ML-r2SCAN+rVV10 predicts that glassy silver-tellurium-selenium-sulfur (22 at.% Ag, 29 at.% Te, 29 at.% Se and 20 at.% S) (remark: a learned potential made the glass) has a mean coordination of 3.5.